Estimates, from a fitted model

For each compound: ML-estimated bulk modulus B [GPa]; ML-estimated shear modulus [GPa]; ML-estimated room-temperature thermal conductivity [W/(m K)]
Mn0.2Sr0.8Ge3 is 60, 34, 6.9
I-42d TeSiAs2 is 38.6, 20, 2.74
NiO2 is 75, 55, 61
F is 4.01, 3.5, 2.33
Zr0.85B0.15 is 104, 49, 10.5
Ta0.8Mo0.2N0.927 is 344, 210, 24.5
Pr2S2O7 is 85, 38, 2.59
Pb0.95Sn0.05 is 41.9, 11, 19.4